ML-r²SCAN+rVV10 gives a-As–Te–Se (38 at.% As, 41 at.% Te and 21 at.% Se) (remark: a learned potential made the glass) a material density of 5.11 g/cm³.

ML-DFT-r2SCAN predicts that amorphous Ni–Ge–P alloy (63 at.% Ni, 29 at.% Ge and 8 at.% P) (remark: a learned potential made the glass) has a material density of 8.04 g/cm³.

ML-r²SCAN+rVV10 gives amorphous lanthanum silicon oxynitride (La0.54Si0.46O1.368N0.241) (remark: a learned potential made the glass) a material density of 4.96 g/cm³.

ML-r²SCAN+rVV10 gives amorphous tin zirconium oxide (Zr/(Sn+Zr) = 0.17) (remark: a learned potential made the glass) a material density of 6.36 g/cm³.

ML-DFT-r2SCAN predicts that amorphous Co–B–P alloy (63 at.% Co, 12 at.% B and 25 at.% P) (remark: a learned potential made the glass) has a material density of 7.42 g/cm³.

ML-r²SCAN+rVV10 predicts that amorphous Si54C33Al13 oxide (remark: a learned potential made the glass) has a material density of 2.33 g/cm³.

ML-DFT-r2SCAN gives amorphous Co61Nb16Fe23 (remark: a learned potential made the glass) a material density of 8.64 g/cm³.

ML-r²SCAN+rVV10 gives amorphous Sn27Te8Se65 (remark: a learned potential made the glass) a material density of 5.00 g/cm³.

ML-r²SCAN+rVV10 predicts that amorphous Al74Si16Na10 oxide (remark: a learned potential made the glass) has a material density of 2.88 g/cm³.

ML-r²SCAN+rVV10 predicts that a-Sb–P–Se (30 at.% Sb, 15 at.% P and 55 at.% Se) (remark: a learned potential made the glass) has a material density of 4.78 g/cm³.

ML-r²SCAN+rVV10 predicts that a-Ti–As–Se (35 at.% Ti, 7 at.% As and 58 at.% Se) (remark: a learned potential made the glass) has a material density of 4.50 g/cm³.

ML-r²SCAN+rVV10 gives a-Ge–Sb–Se (21 at.% Ge, 15 at.% Sb and 64 at.% Se) (remark: a learned potential made the glass) a material density of 4.52 g/cm³.

ML-r²SCAN+rVV10 predicts that amorphous gallium lanthanum oxynitride (Ga0.56La0.44O0.614N0.59) (remark: a learned potential made the glass) has a material density of 5.87 g/cm³.

ML-r²SCAN+rVV10 predicts that a-Si0.48Na0.37Sr0.1Y0.05Ox (remark: a learned potential made the glass) has a material density of 2.85 g/cm³.

ML-DFT-r2SCAN gives a-Al–B (26 at.% Al and 74 at.% B) (remark: a learned potential made the glass) a material density of 3.95 g/cm³.

ML-r²SCAN+rVV10 gives amorphous Si59Zn41 oxide (remark: a learned potential made the glass) a material density of 3.25 g/cm³.

ML-r²SCAN+rVV10 predicts that a-Ti0.44Nb0.24B0.18Bi0.14Ox (remark: a learned potential made the glass) has a material density of 4.67 g/cm³.

ML-r²SCAN+rVV10 gives a-Ge–As–Te (17 at.% Ge, 24 at.% As and 59 at.% Te) (remark: a learned potential made the glass) a material density of 5.31 g/cm³.

ML-r²SCAN+rVV10 gives amorphous hafnium aluminum oxynitride (Hf0.65Al0.35O1.174N0.434) (remark: a learned potential made the glass) a material density of 7.98 g/cm³.

ML-r²SCAN+rVV10 gives a-Ge–As–Se (45 at.% Ge, 11 at.% As and 44 at.% Se) (remark: a learned potential made the glass) a material density of 4.75 g/cm³.

ML-r²SCAN+rVV10 gives a-Ga0.37Sn0.31In0.17Zn0.15Ox (remark: a learned potential made the glass) a material density of 6.11 g/cm³.

ML-DFT-r2SCAN predicts that amorphous Fe–Ta–Si–P alloy (59 at.% Fe, 7 at.% Ta, 11 at.% Si and 23 at.% P) (remark: a learned potential made the glass) has a material density of 7.59 g/cm³.

ML-r²SCAN+rVV10 gives a-Te0.63Zr0.28Mg0.09Ox (remark: a learned potential made the glass) a material density of 5.22 g/cm³.

ML-r²SCAN+rVV10 gives amorphous silicon aluminum lanthanum oxynitride (Si0.87Al0.09La0.04O0.495N0.96) (remark: a learned potential made the glass) a material density of 3.09 g/cm³.

ML-r²SCAN+rVV10 predicts that a-Sn0.49Si0.34Zn0.17Ox (remark: a learned potential made the glass) has a material density of 4.89 g/cm³.

ML-r²SCAN+rVV10 predicts that amorphous aluminum silicon oxynitride (Al0.62Si0.38O0.863N0.552) (remark: a learned potential made the glass) has a material density of 2.99 g/cm³.

ML-r²SCAN+rVV10 predicts that a-Sn0.51Si0.45Ga0.04Ox (remark: a learned potential made the glass) has a material density of 4.41 g/cm³.

ML-DFT-r2SCAN gives amorphous Ti–Al–Mo–W alloy (69 at.% Ti, 17 at.% Al, 9 at.% Mo and 5 at.% W) (remark: a learned potential made the glass) a material density of 5.51 g/cm³.

ML-r²SCAN+rVV10 predicts that amorphous Hf54Zr37Si9 oxynitride with 7% N (remark: a learned potential made the glass) has a material density of 7.47 g/cm³.

ML-r²SCAN+rVV10 gives amorphous Ti43Ca43Nb14 oxide (remark: a learned potential made the glass) a material density of 3.70 g/cm³.

ML-r²SCAN+rVV10 gives a-W–As–Te (3 at.% W, 17 at.% As and 80 at.% Te) (remark: a learned potential made the glass) a material density of 5.62 g/cm³.

ML-r²SCAN+rVV10 predicts that a-Si–Te–S (30 at.% Si, 26 at.% Te and 44 at.% S) (remark: a learned potential made the glass) has a material density of 2.91 g/cm³.